| Compound | Space group | Theory | Interband ε_2 at 2 eV |
|---|---|---|---|
| Ti5WC3 | C2/m | ML-r2SCAN meta-GGA | 16.2 |
| La2Ir7 | R-3m | ML-r2SCAN meta-GGA | 30.7 |
| CaMg6In2 | P4/mmm | ML-r2SCAN meta-GGA | 18.8 |
| Sr2CaPd2 | Immm | ML-r2SCAN meta-GGA | 8.9 |